Approximate values from a learned model for materials that may not exist (not calculations)

At the ML-r2SCAN with HSE06 band edges level, Y$_{\mathrm{Ag}}$ in Na$_{3}$Y$_{4}$AgSe$_{6}$S$_{2}$ [R$\bar{3}$m, #166] (in the growth that favours it most) (remark: further charges may be stable) shows a defect formation energy with E$_{F}$ halfway between the VBM and CBM of 1.12 eV. At the ML-r2SCAN with HSE06 band edges level, Li$_{\mathrm{As}}$ in As$_{2}$Se$_{3}$ [R3c, #161] (in the growth that favours it most) (remark: further charges may be stable) shows a defect formation energy with E$_{F}$ halfway between the VBM and CBM of 0.63 eV. At the ML model of the study of a defect (r2SCAN, against HSE06's band edges) level, Pd$_{\mathrm{Ga}}$ in ordered AgGaSe$_{1.5}$S$_{0.5}$ [C2, #5] (remark: further charges may be stable) shows a formation energy of the defect with the Fermi level at mid-gap, under growth conditions that favour it of 1.57 eV. At the ML-r2SCAN with HSE06 band edges level, K on Ba's site in BaCO3 [Pnma] (in the growth that favours it most) (remark: further charges may be stable) shows a defect formation energy with E$_{F}$ halfway between the VBM and CBM of -0.69 eV. According to an ML model of the study of a defect (r2SCAN, against HSE06's band edges), Na$_{\mathrm{i}}$ in ordered Hf$_{0.5}$Ti$_{0.5}$O$_{2}$ [P$\bar{1}$, #2] (remark: further charges may be stable) has a formation energy of the defect with the Fermi level at mid-gap, under growth conditions that favour it of 1.40 eV. At the ML-r2SCAN+rVV10 with HSE06 band edges level, Ni$_{\mathrm{i}}$ in MgSnSbAs [Cc, #9] (in the growth that favours it most) (remark: further charges may be stable) shows a defect formation energy with E$_{F}$ halfway between the VBM and CBM of 1.94 eV. According to ML-r2SCAN+rVV10 with HSE06 band edges, O on N's site in Sr3AsN [P63/mmc] (in the growth that favours it most) (remark: further charges may be stable) has a defect formation energy with E$_{F}$ halfway between the VBM and CBM of -0.07 eV. According to ML-r2SCAN with HSE06 band edges, Cs$_{\mathrm{Ni}}$ in CsNiHfS$_{3}$ [P$\bar{1}$, #2] (in the growth that favours it most) (remark: further charges may be stable) has a defect formation energy with E$_{F}$ halfway between the VBM and CBM of 3.29 eV. At the ML model of the study of a defect (r2SCAN+rVV10, against HSE06's band edges, with one trapped carrier's self-interaction removed) level, V$_{\mathrm{Cd}}$ in ordered Cd$_{0.8}$Zn$_{0.2}$S [R3m, #160] (remark: further charges may be stable) shows a formation energy of the defect with the Fermi level at mid-gap, under growth conditions that favour it of 1.87 eV. At the ML-r2SCAN with HSE06 band edges level, Sb on Sn's site in Al2Sn(BO3)2F2 [I41/amd] (in the growth that favours it most) (remark: further charges may be stable) shows a defect formation energy with E$_{F}$ halfway between the VBM and CBM of 1.31 eV. At the ML-r2SCAN+rVV10 with HSE06 band edges level, S on Se's site in HgSe [P3221] (in the growth that favours it most) (remark: further charges may be stable) shows a defect formation energy with E$_{F}$ halfway between the VBM and CBM of 0.01 eV. At the ML model of the study of a defect (r2SCAN, against HSE06's band edges, with one trapped carrier's self-interaction removed) level, Cu on Zn's site in BeZnOTe [P63mc] (remark: further charges may be stable) shows a formation energy of the defect with the Fermi level at mid-gap, under growth conditions that favour it of -0.29 eV.